Neural-network predictions for possibly hypothetical materials (not calculations):

When GaP/GaAs on a (001) InP substrate is calculated with ML-HSE06 with spin–orbit coupling (remark: this method failed a lab check), the hole barrier from the first layer into the second layer is -0.21 eV.

We ran ML-HSE06 with spin–orbit coupling on ZnSe/AlAs on a (001) InP substrate (remark: this method failed a lab check) and found that its hole barrier from the first layer into the second layer is -0.41 eV.

When InxGa1−xP (x = 0.6875)/InxAl1−xAs (x = 0.5625) on a (001) InP substrate is calculated with ML-HSE06 with spin–orbit coupling (remark: this method failed a lab check), the hole barrier from the first layer into the second layer is -0.10 eV.

We ran ML-HSE06 with spin–orbit coupling on In0.125Al0.875As0.3125P0.6875/AlxGa1−xAs (x = 0.3125) on a (001) GaAs substrate (remark: this method failed a lab check) and found that its hole barrier from the first layer into the second layer is -0.57 eV.

We ran ML-HSE06 with spin–orbit coupling on Al0.0625Ga0.9375N/In0.25Al0.5Ga0.25N on In0.25Ga0.75N(10−10) (remark: this method failed a lab check) and found that its hole barrier from the first layer into the second layer is 0.14 eV.

We ran ML-HSE06 with spin–orbit coupling on InxAl1−xAs (x = 0.375)/In0.0625Al0.3125Ga0.625As on a (001) InP substrate (remark: this method failed a lab check) and found that its hole barrier from the first layer into the second layer is -0.29 eV.

When In0.5625Ga0.4375As0.25P0.75/Al0.0625Ga0.9375As on In0.5Al0.5P(001) is calculated with ML-HSE06 with spin–orbit coupling (remark: this method failed a lab check), the hole barrier from the first layer into the second layer is -0.24 eV.

We ran ML-HSE06 with spin–orbit coupling on GaAs1−xPx (x = 0.4375)/In0.4375Al0.25Ga0.3125As0.4375P0.5625 on a (001) GaAs substrate (remark: this method failed a lab check) and found that its hole barrier from the first layer into the second layer is 0.19 eV.

When GaAs1−xPx (x = 0.125)/In0.3125Al0.5625Ga0.125As on a (001) GaAs substrate is calculated with ML-HSE06 with spin–orbit coupling (remark: this method failed a lab check), the hole barrier from the first layer into the second layer is 0.15 eV.

We ran ML-HSE06 with spin–orbit coupling on AlAs1−xPx (x = 0.625)/AlAs1−xPx (x = 0.875) on a (001) Al0.25Ga0.75P substrate (remark: this method failed a lab check) and found that its hole barrier from the first layer into the second layer is 0.21 eV.

When In0.25Ga0.75As0.3125Sb0.6875/InxGa1−xSb (x = 0.0625) on a (001) GaSb substrate is calculated with ML-HSE06 with spin–orbit coupling (remark: this method failed a lab check), the hole barrier from the first layer into the second layer is -0.11 eV.

We ran ML-HSE06 with spin–orbit coupling on In0.125Ga0.875Sb/In0.25Ga0.75Sb on InAs(001) (remark: this method failed a lab check) and found that its hole barrier from the first layer into the second layer is -0.05 eV.

We ran ML-HSE06 with spin–orbit coupling on CdSe0.1875Te0.8125/MgTe on CdTe(001) (remark: this method failed a lab check) and found that its hole barrier from the first layer into the second layer is 0.61 eV.

We ran ML-HSE06 with spin–orbit coupling on InxGa1−xAs (x = 0.0625)/GaAs1−xSbx (x = 0.3125) on a (001) In0.175Ga0.825As substrate (remark: this method failed a lab check) and found that its hole barrier from the first layer into the second layer is -0.35 eV.

When In0.3125Al0.3125Ga0.375As0.5Sb0.5/In0.6875Al0.3125As0.4375P0.5625 on a (001) InP substrate is calculated with ML-HSE06 with spin–orbit coupling (remark: this method failed a lab check), the hole barrier from the first layer into the second layer is 0.75 eV.

When Hg0.625Mg0.375Te/CdTe on CdS(001) is calculated with ML-HSE06 with spin–orbit coupling (remark: this method failed a lab check), the hole barrier from the first layer into the second layer is 0.08 eV.

When InxGa1−xAs (x = 0.1875)/InAs1−xPx (x = 0.875) on a (001) InP substrate is calculated with ML-HSE06 with spin–orbit coupling (remark: this method failed a lab check), the hole barrier from the first layer into the second layer is 0.46 eV.

When Zn0.9375Cd0.0625Se0.1875Te0.8125/GaSb on a (110) AlSb substrate is calculated with ML-HSE06 with spin–orbit coupling (remark: this method failed a lab check), the hole barrier from the first layer into the second layer is -0.84 eV.

When InxGa1−xSb (x = 0.125)/AlSb on a (001) In0.625Al0.375As substrate is calculated with ML-HSE06 with spin–orbit coupling (remark: this method failed a lab check), the hole barrier from the first layer into the second layer is 0.52 eV.

We ran ML-HSE06 with spin–orbit coupling on InxGa1−xAs (x = 0.5625)/HgxMg1−xS (x = 0.6875) on a (110) Ge substrate (remark: this method failed a lab check) and found that its hole barrier from the first layer into the second layer is 1.13 eV.

We ran ML-HSE06 with spin–orbit coupling on InxGa1−xP (x = 0.75)/In0.9375Ga0.0625As0.5P0.5 on a (001) GaAs substrate (remark: this method failed a lab check) and found that its hole barrier from the first layer into the second layer is -0.41 eV.

When GaAs/In0.625Al0.375As0.125P0.875 on a (110) AlAs0.125P0.875 substrate is calculated with ML-HSE06 with spin–orbit coupling (remark: this method failed a lab check), the hole barrier from the first layer into the second layer is 0.50 eV.

When ZnSe/In0.125Ga0.875As0.875Sb0.125 on In0.3125Ga0.6875As(001) is calculated with ML-HSE06 with spin–orbit coupling (remark: this method failed a lab check), the hole barrier from the first layer into the second layer is -0.99 eV.

We ran ML-HSE06 with spin–orbit coupling on In0.5625Al0.0625Ga0.375As/In0.4375Al0.5625As on GaSb(001) (remark: this method failed a lab check) and found that its hole barrier from the first layer into the second layer is 0.22 eV.